Machine-learning estimates for real and hypothetical materials (not first-principles results).

When C₅H₁₂AlN (No. 14) is calculated with ML-r2SCAN, the mean κ_lat at 300 K with no phonon–isotope scattering (r2SCAN phonon BTE) is 1.48 W/(m·K).
When Ba10Sr5Zn6Co2NiPd6 (Cmcm) is calculated with ML-r2SCAN, the estimated bandgap is 0.00 eV.
When tantalum(110)/ceria(111) (fluorite structure) is calculated with ML-r2SCAN+rVV10 with HSE06 band edges, the electron injection barrier is 0.65 eV.
We ran ML-r2SCAN on the (10-10) surface plane of GaNi₃BO₉ (No. 182) and found that its specific surface energy is 1.45 J/m^2.